Compound, Symmetry, Case, Theory, Remark, Result
Na2SeS4, Pnma, -, ML-DFT (r2SCAN), -, mean electron effective mass 1.02 electron masses
amorphous Si65Ca35 oxynitride with 14% N, -, -, ML-r2SCAN+rVV10, a learned potential made the glass, formation energy -2.86 eV/atom
CaY4O7, C2/c, "neutral Ca vacancy, Ca-rich", ML-DFT (r2SCAN), -, formation energy 9.84 eV
PbSnO3, I4/m, O vacancy, ML-hybrid DFT (HSE06), further charges may be stable, transition level above valence band (+1/0) 1.85 eV
CsK3CdAsP, R3m, (11-20) surface, ML-DFT (r2SCAN), -, surface energy 0.24 J/m²
Ba2TaGa2Co6Mo, P2_1/c, -, ML-DFT (r2SCAN), -, bulk modulus 66 GPa
amorphous Y40Al31Sb29 oxide, -, -, ML-DFT (r2SCAN), a learned potential made the glass, formation energy -2.95 eV/atom
Fe2AlSn, P4/nmm, (110) slab, ML-DFT (r2SCAN), -, work function 4.43 eV
face-centered cubic Pb (110) contact on orthorhombic Sr3P4 (110), -, -, ML-r2SCAN+rVV10 with HSE06 band edges, this method failed a lab check, electron barrier 0.50 eV
Zr2TaRu5B2, P4/mbm, (310) slab, an ML model of the study of adsorption in HSE06+D4 (starting from r2SCAN's structures), -, adsorption energy of H2O by HSE06+D4 -1.18 eV
C17Cs18O3Se, P-1, -, ML-r2SCAN+rVV10, -, formation energy -0.38 eV per atom
Ti2FeCo7Si6Mo, P-4m2, (001) slab, an ML model of the study of adsorption in HSE06+D4 (starting from r2SCAN's structures), -, adsorption energy of H by HSE06+D4 -0.72 eV
Sr2InLa2, Cmce, -, ML-DFT (r2SCAN), -, formation energy -0.23 eV per atom
Ca2Pt3ZnSi4, P-4m2, -, ML-DFT (r2SCAN), -, shear modulus 42.4 GPa
Sc2Nb3Bi4As2, P-6m2, -, ML-DFT (r2SCAN), -, resistivity at 300 K 78 μΩ cm
La9FeSi13Ni12, I-43m, -, ML-DFT (r2SCAN), -, plasma frequency 1.88 eV
amorphous SiO2–HfO2 dielectric stack incorporating a layer of Sc–Cs–O with cation fractions of 75% Sc and 25% Cs, -, -, ML-DFT (r2SCAN), a learned potential made the glass; this method failed a lab check; the HfO2 is largely crystalline, threshold shift -0.625 V
CrPO4, Cmcm, -, ML-hybrid DFT (HSE06), -, electronic permittivity 3.49
Mn in Ag at 750 K, -, -, ML-DFT (r2SCAN), -, free energy of segregation to grain boundaries -0.01 eV
Tl7AlAs8, F-43m, -, ML-DFT (r2SCAN), -, mean linear thermal expansion at 300 K 6.9 ppm/K
AgBe4VO7, P6_3mc, -, ML-DFT (r2SCAN), -, mean electron effective mass 4.1 electron masses
monolayer HfS2 on Ti(0001), -, -, ML-r2SCAN+rVV10, -, unrelaxed work of separation 3.16 J/m²
CaTbGe3, P2_1/m, -, ML-DFT (r2SCAN), 4f levels left out, estimated band gap 0.00 eV
Fd-3m MgIn2S4(100) on P-3m1 AgScSe2(10-14), -, -, ML-r2SCAN+rVV10 with HSE06 band edges, -, valence offset (film less substrate) -1.84 eV